Within ML-HSE06, Sc7B8O3 (No. 166) is found to have an estimated band gap of 0.00 eV.